Estimates for ideal, clean interfaces

surrogate r2SCAN+rVV10 gives a ScB12 (111)/ThIr5 (0001) stack a work of separation of 6.53 J/m2.
surrogate r2SCAN+rVV10 gives a V5Si3 (110)/MgV2O6 (10-1) stack (remark: this method failed a lab check: work of separation) a work of separation of 2.79 J/m2.
surrogate r2SCAN+rVV10 gives a Pt2Si3 (10-10)/tetragonal YSi2 (001) stack a work of separation of 2.09 J/m2.
surrogate r2SCAN+rVV10 gives Ga (010) on top of TiC (110) (remark: this method has passed no lab check, and failed one on pairs that react) a work of separation of 3.34 J/m2.